These calculated values have been blurred a little, so none is exact.

The predicted activation energy of diffusion for V$_{\mathrm{Ru}}$-mediated Cu$_{\mathrm{Ru}}$ diffusion in ruthenium (Ru) (P6$_{3}$/mmc, hcp), using approximate r2SCAN, is about 4.78 eV.
Result for V$_{\mathrm{Mo}}$-mediated Pt$_{\mathrm{Mo}}$ diffusion in molybdenum (Mo) (Im$\bar{3}$m, bcc), approximate r2SCAN level, activation energy of diffusion: about 4.3 eV.
For reference, the approximate r2SCAN activation energy of diffusion for V$_{\mathrm{Co}}$-mediated Cu$_{\mathrm{Co}}$ diffusion in cobalt (Co) (P6$_{3}$/mmc, hcp) is 3.01 eV.
Property: activation energy of diffusion; system: Zr migration by the vacancy mechanism in Cu (Fm-3m, fcc, on Cu's site, paired with a vacancy of Cu); approximate r2SCAN value: about 1.5 eV.
Note that the approximate r2SCAN activation energy of diffusion for V$_{\mathrm{Mo}}$-mediated Al$_{\mathrm{Mo}}$ diffusion in molybdenum (Mo) (Im$\bar{3}$m, bcc) is 4.7 eV.
With the approximate r2SCAN functional, the activation energy of diffusion for V$_{\mathrm{Nb}}$-mediated Pd$_{\mathrm{Nb}}$ diffusion in niobium (Nb) (Im$\bar{3}$m, bcc) works out to about 3.82 eV.
Within the approximate r2SCAN approximation, the activation energy of diffusion for V$_{\mathrm{W}}$-mediated Nb$_{\mathrm{W}}$ diffusion in tungsten (W) (Im$\bar{3}$m, bcc) takes the value 5.72 eV.
The approximate r2SCAN functional places the activation energy of diffusion for V$_{\mathrm{Ru}}$-mediated Ge$_{\mathrm{Ru}}$ diffusion in ruthenium (Ru) (P6$_{3}$/mmc, hcp) at 4.6 eV.
